Estimated by a model fitted to DFT

| Crystal | Method | Remark | Work of separation [J/m²] |
|---|---|---|---|
| tetragonal CoSn₂ (100) grown on hexagonal Mo₂GaC (0001) | estimated r2SCAN+rVV10 | - | 3.1 |
| cubic V₃Ge (111) grown on cubic CoSi₂ (111) | estimated r2SCAN+rVV10 | - | 4.9 |
| tetragonal TiAl (101) grown on cubic Mg₃NF₃ (100) | estimated r2SCAN+rVV10 | this method failed a lab check: work of separation | 1 |
| orthorhombic Pd₂B (010) grown on orthorhombic KAs (001) | estimated r2SCAN+rVV10 | this method failed a lab check: work of separation | 1.1 |
| bcc Li (100) grown on matlockite-type PbBrF (001) | estimated r2SCAN+rVV10 | this method failed a lab check: work of separation | 0.5 |
| cubic RhSi (100) grown on hexagonal Mg (101̄0) | estimated r2SCAN+rVV10 | - | 2 |
| rutile RuO₂ (100) grown on rhombohedral Ti₈C₅ (011̄2) | estimated r2SCAN+rVV10 | - | 4.9 |
| hexagonal CuS (0001) grown on trigonal Li₂ZrF₆ (101̄1) | estimated r2SCAN+rVV10 | this method failed a lab check: work of separation | 0.3 |
| zircon-type CaCrO₄ (100) grown on ilmenite-type CaSnO₃ (011̄2) | estimated r2SCAN+rVV10 | - | 0.6 |
| cubic HfN (100) grown on cubic Lu₂Ti₂O₇ (100) | estimated r2SCAN+rVV10 | this method failed a lab check: work of separation | 1.8 |
| hexagonal Cd (0001) grown on cubic Na₂Se (110) | estimated r2SCAN+rVV10 | this method failed a lab check: work of separation | 0.5 |
| cubic BaSnO₃ (100) grown on PbFCl-type NdSF (001) | estimated r2SCAN+rVV10 | - | 1.1 |
| Fm-3m NbN(100) on Fd-3m Si(100) | estimated r2SCAN+rVV10 | this method failed a lab check: work of separation | 1.7 |
| trigonal CaMg₂Bi₂ (0001) grown on cubic ZnSe (111)A | estimated r2SCAN+rVV10 | - | 0.8 |
| cubic HoTl (111) grown on antiperovskite Ti₃InN (111) | estimated r2SCAN+rVV10 | - | 2.6 |
| Pd (111) deposited on Ni₂Si (101) (Co2Si type) | estimated r2SCAN+rVV10 | this method has passed no lab check, and failed one on pairs that react | 4.2 |
| Cu (111) deposited on BaWO₄ (101) (scheelite type) | estimated r2SCAN+rVV10 | this method failed a lab check: a work of adhesion's change between two substrates | 0.5 |
| monoclinic Nb₂Se (001) grown on fcc Pd (110) | estimated r2SCAN+rVV10 | - | 2.4 |
| hexagonal TiSe (101̄0) grown on cubic Ag₂O (110) | estimated r2SCAN+rVV10 | this method failed a lab check: work of separation | 1 |
| NaTl-type LiGa (111) grown on hexagonal TaB₂ (101̄2) | estimated r2SCAN+rVV10 | - | 2.3 |
| RuAl (110) deposited on NaTaO₃ (010) (orthorhombic perovskite type) | estimated r2SCAN+rVV10 | this method failed a lab check: a work of adhesion's change between two substrates | 0.8 |
| cubic DyH₂ (111) grown on cubic TmMg (100) | estimated r2SCAN+rVV10 | - | 1.6 |
| β′-TaRu (101) grown on fcc Pb (111) | estimated r2SCAN+rVV10 | - | 2.4 |
| hcp Tl (101̄0) grown on tetragonal Bi₂O₂Se (112) | estimated r2SCAN+rVV10 | this method failed a lab check: work of separation | 0.8 |